Predictions of a model fitted to DFT for real and hypothetical materials.

Crystal, Space group, Theory, Formation energy [eV per atom]
trigonal tantalum niobium oxide Ta2Nb6O, P-3, ML-DFT-r2SCAN, -0.48
tetragonal BaPb2IF5, P4/nmm, ML-DFT-r2SCAN, -2.82
rhombohedral V8C3BaSe4, R-3m, ML-DFT-r2SCAN, -0.76
tetragonal Ba2Sr2BiSbO, I4mm, ML-r2SCAN+rVV10, -1.84
trigonal Na5AlCo3P2O13, P3m1, ML-r2SCAN+U, -2.24
Sr5Rh2, R-3m, ML-DFT-r2SCAN, -0.16
monoclinic rhodium selenide Rh7Se2, P21/c, ML-DFT-PBEsol, -0.10
monoclinic Sr2Sc2Ga3Si4B, Cm, ML-DFT-r2SCAN, -0.49